Calculated results with some random noise added

When a Si–vacancy defect pair (Si_In–v_In) in c-In2O3 is calculated with approximate HSE (remark: the host may rearrange around Si_In–v_In(+2); the host may rearrange around Si_In–v_In(+1)), the (2+/+) double donor level above the valence band is 0.59 eV.
We ran approximate HSE on C on O's site next to Si on Hf's site in monoclinic HfO2 in P21/c (remark: C_O–Si_Hf(+6) has rearranged away from the named sites; C_O–Si_Hf(+6) may not be converged) and found that its (6+/4+) transition level above the valence band is 2.21 eV.